Machine-learning estimates, not calculations

We ran ML-estimated r2SCAN+rVV10 on bcc W(110) grown on Ca4P2O(001) (remark: this method failed a lab check: work of separation) and found that its separation work is 1.5 J m-2.
When CuGaTe2(110) grown on ZrCoBi(110) is calculated with ML-estimated r2SCAN+rVV10, the separation work is 1.9 J m-2.
We ran ML-estimated r2SCAN+rVV10 on Ni3Si(111) grown on TaSi2(0001) and found that its separation work is 5 J m-2.
We ran ML-estimated r2SCAN+rVV10 on ScTe(10-13) grown on LaGa2(10-11) and found that its separation work is 1.7 J m-2.
We ran ML-estimated r2SCAN+rVV10 on Hf2Si(001) grown on In(110) and found that its separation work is 2.7 J m-2.
When Fm-3m Cu(111) on Pm-3m PdCu3(100) is calculated with ML-estimated r2SCAN+rVV10, the separation work is 3.4 J m-2.
When HfB12(100) grown on NbIr(100) is calculated with ML-estimated r2SCAN+rVV10, the separation work is 5.3 J m-2.
When CaUO4(01-12) grown on KF(100) is calculated with ML-estimated r2SCAN+rVV10, the separation work is 0.3 J m-2.
We ran ML-estimated r2SCAN+rVV10 on Fm-3m DyH2(111) on P63mc ZnO(0001)A (remark: this method failed a lab check: work of separation) and found that its separation work is 2.8 J m-2.
When the Zr(0001)/litharge-structured PbO(001) interface is calculated with ML-estimated r2SCAN+rVV10 (remark: this method failed a lab check: a work of adhesion's change between two substrates), the ideal work of separation (W_sep) is 0.9 J m-2.
When ZrSi(001) grown on ZrSiO4(110) is calculated with ML-estimated r2SCAN+rVV10 (remark: this method failed a lab check: work of separation), the separation work is 1.2 J m-2.
We ran ML-estimated r2SCAN+rVV10 on TiSi2(010) (Cmcm) grown on ZrSe3(001) (remark: this method failed a lab check: work of separation) and found that its separation work is 1.6 J m-2.
We ran ML-estimated r2SCAN+rVV10 on ZrTe(11-20) grown on CuTe(001) and found that its separation work is 0.9 J m-2.
When Fd-3m Bi2Ir2O7(110) on Fm-3m GeTe(110) is calculated with ML-estimated r2SCAN+rVV10 (remark: this method failed a lab check: work of separation), the separation work is 1.5 J m-2.
We ran ML-estimated r2SCAN+rVV10 on PdTe2(0001) grown on ZrPtGe(001) and found that its separation work is 1.7 J m-2.
We ran ML-estimated r2SCAN+rVV10 on Ru2Si(001) grown on TiGa3(001) and found that its separation work is 3.8 J m-2.
When Sb2Te(0001) grown on YGe(111) is calculated with ML-estimated r2SCAN+rVV10, the separation work is 0.8 J m-2.
We ran ML-estimated r2SCAN+rVV10 on V2GaC(0001) grown on YB2(10-11) and found that its separation work is 3.8 J m-2.
We ran ML-estimated r2SCAN+rVV10 on PdAs2(111) grown on FeRh(111) and found that its separation work is 3.3 J m-2.
We ran ML-estimated r2SCAN+rVV10 on Ta2B(211) grown on LaPd3(100) and found that its separation work is 4.2 J m-2.
We ran ML-estimated r2SCAN+rVV10 on P63/mmc TaS2(0001) on Imma NiFe2O4(100) [spinel (110)] (remark: this method failed a lab check: work of separation) and found that its separation work is 0.4 J m-2.
We ran ML-estimated r2SCAN+rVV10 on Ta5N6(10-10) grown on NiSi3P4(100) (remark: this method failed a lab check: work of separation) and found that its separation work is 2.6 J m-2.
When P4/mbm Nb3Si2(111) on Pm-3m TiRe(111) is calculated with ML-estimated r2SCAN+rVV10, the separation work is 4.9 J m-2.
When NbO(110) grown on SrTl(100) is calculated with ML-estimated r2SCAN+rVV10, the separation work is 1.6 J m-2.